Machine-learning estimates, not calculations

P-3m1 PtTe2(0001) on P63/mmc ZrNi3(0001) / ML-predicted r2SCAN+rVV10 / interface separation energy 1.95 J m-2